Estimates from a network trained on simulations for known or invented materials (not simulated directly):

Calculations on CuAu2O4 (No. 65) with ML-HSE06 yield an ε_∞ of 5.33.
Calculations on Rh2Sn/AlAs(110) with ML-r²SCAN with HSE06 band edges (remark: this method failed a lab check) yield an n-type Schottky barrier of 0.89 eV.
With ML-DD-RSH-CAM, we obtain for the oxygen vacancy (VO) in Sr7Zn7PbSeO17 (No. 2) (remark: further charges may be stable) a trap level E_t − E_v (+1/0) of 2.14 eV.
With ML-r2SCAN, we obtain for a (101) slab of SmNbO4 (samarium niobate) (No. 141) (from the bulk band edges) (remark: 4f levels left out) an ionization potential (IP) of 5.93 eV.
Calculations on Hf5Nb5CuP3Pd3 (No. 216) with ML-r2SCAN yield a shear elastic modulus of 77 GPa.
With ML-r2SCAN, we obtain for Li3FeSi2O7 (10-1) (No. 4) an ionization potential (IP) of 5.86 eV.
Calculations on NdIrSi (No. 109) with ML-r2SCAN yield a bulk modulus of 129 GPa.
Calculations on Zn2SnSiN4 (P21) with ML-r2SCAN (remark: without LO-TO splitting) yield a highest phonon wavenumber at q = 0 (without LO–TO splitting) of 832 cm^-1.
Calculations on SmCoSn (101) (No. 62) with ML-r2SCAN yield a surface formation energy of 0.98 J/m^2.
With ML-r2SCAN, we obtain for Au5ZnCr (No. 123) a formation enthalpy of -0.07 eV atom⁻¹.
Calculations on Fr6Te2Se (No. 71) with ML-r²SCAN+rVV10 yield an effective hole mass of 3.7 mₑ.
With an ML model of a dielectric-dependent hybrid + SOC, we obtain for the Ba0.5Sr0.5Zr0.25Hf0.75O3/Y0.5La0.5ScO3 interface, coherently strained to (001)-oriented SrHfO3 (remark: this method failed a lab check) a band offset CBM(La0.5Y0.5ScO3) − CBM(Ba0.5Sr0.5Zr0.25Hf0.75O3) of 0.76 eV.